Surrogate-model predictions

We ran ML-r²SCAN+rVV10 on I-4 Ti3Ge(101) on Pnnm Pd2B(101) and found that its work of separation is 3.6 J/m².
We ran ML-r²SCAN+rVV10 on hexagonal Hf (101̄0) deposited on hexagonal CdS (101̄0) (remark: this method failed a lab check: work of separation) and found that its work of separation is 2.35 J/m².